These calculated values have been blurred a little, so none is exact.

Based on approximate r2SCAN, the upper-bound migration barrier for 3D percolation for diffusion of interstitial Br in tetragonal hafnium(IV) silicate (HfSiO4) (I4_1/amd, zircon-type, q=+1) is estimated at 1.03 eV.
For the upper-bound migration barrier for 3D percolation of Hf migration by the interstitial mechanism in InGaZnO4 (P2/m, ordered crystalline, charge +4) (remark: In r2SCAN a form with the displaced host atom further from the guest, or the host further rearranged, lies up to 0.9 eV below the lowest compact form), approximate r2SCAN yields 2.09 eV.
According to approximate r2SCAN, the upper-bound migration barrier for 3D percolation for diffusion of interstitial Hf in trigonal germanium(IV) oxide (GeO2) (P3_121, α-quartz, q=+2) (remark: The program warned of excitonic_instability at the lowest form or on the highest hop, so an electronic state may not be the lowest; At the highest saddle the closed shell isn't the lowest electronic state) equals about 2.5 eV.
Note that the approximate r2SCAN upper-bound migration barrier for 3D percolation for diffusion of interstitial Ti in orthorhombic hafnium(IV) oxide (HfO2) (Pca2_1, polar orthorhombic, q=+2, unpaired electrons: 2) (remark: r2SCAN's barrier changed by +0.40 eV from the smaller supercell to the larger, so it may not be converged in the cell's size; If the spin changes on the way, to 0 unpaired electrons, the barrier in r2SCAN could be as low as 2.57 eV) is 3.4 eV.
In the case of diffusion of interstitial Ge in monoclinic ordered Hf0.5Zr0.5O2 (Pc, ordered ferroelectric, q=0), the upper-bound migration barrier for 2D percolation within the (0 1 0) plane from approximate r2SCAN is 2.0 eV.
We consider diffusion of interstitial Mn in orthorhombic disilicon dinitride oxide (Si2N2O) (Cmc2_1, orthorhombic, q=0, unpaired electrons: 3) (remark: In HSE06 the form with 5 unpaired electrons is 0.12 eV lower, and its own barrier is 0.47 eV), for which the approximate r2SCAN upper-bound migration barrier for 3D percolation is about 3.3 eV.
The upper-bound migration barrier for 3D percolation that approximate r2SCAN assigns to vacancy-assisted diffusion of substitutional Y on Ge sites in tetragonal germanium(IV) oxide (GeO2) (P4_2/mnm, rutile, q=-5) (remark: The guest and the vacancy have formal charges of one sign, so they may repel, and be kept together only by the definition) is 3.1 eV.
